Machine-learning estimates, not calculations

Q: What does ML-predicted r²SCAN+rVV10 give for C2/m TaAs2(20-1) on Pbam Ti9Se2(010)?
A: The work of separation is 2.38 J m-2.

Task: estimate the ML-predicted r²SCAN+rVV10 result for an YbHg(100)/AlN(11-20) junction (remark: this method failed a lab check: work of separation).
Answer: work of separation 2.08 J m-2

Task: estimate the ML-predicted r²SCAN+rVV10 result for an Au(111)/ScNi2(100) junction.
Answer: work of separation 3.23 J m-2

Task: estimate the ML-predicted r²SCAN+rVV10 result for a Fe(111)/BiSe2(10-1) junction (remark: this method failed a lab check: work of separation).
Answer: work of separation 2.61 J m-2